# Estimates from a network trained on simulations for possibly hypothetical materials

Q: What does ML-r2SCAN+rVV10 with HSE06 band edges give for rhombohedral perovskite-structured LaAlO3(10−14) with a Co(0001) overlayer?
A: The barrier height ΦBn is 1.6 eV.

Q: What does ML-r2SCAN+rVV10 with HSE06 band edges give for calcite-structured CaCO3(10−14) with a Mo(110) overlayer?
A: The barrier height ΦBn is 3.0 eV.

Q: What does ML-r2SCAN+rVV10 with HSE06 band edges give for Cu(111) on SrO(110) (rock salt structure)?
A: The barrier height ΦBn is 1.9 eV.

Q: What does ML-r2SCAN+rVV10 with HSE06 band edges give for Pd(001) on CaO(110) (rock salt structure)?
A: The barrier height ΦBn is 2.8 eV.

Task: estimate the ML-r2SCAN+rVV10 with HSE06 band edges result for K2NiF4-structured Sr2TiO4(001) with a Zn(0001) overlayer.
Answer: barrier height ΦBn 0.6 eV

Task: estimate the ML-r2SCAN+rVV10 with HSE06 band edges result for orthorhombic perovskite-structured LaInO3(100) with a Ti(0001) overlayer.
Answer: barrier height ΦBn 0.6 eV

Q: What does ML-r2SCAN+rVV10 with HSE06 band edges give for thortveitite-structured Y2Si2O7(110) with a Re(0001) overlayer?
A: The barrier height ΦBn is 2.3 eV.

Q: What does ML-r2SCAN+rVV10 with HSE06 band edges give for Pb(111) on CdF2(111) (fluorite structure)?
A: The barrier height ΦBn is 0.2 eV.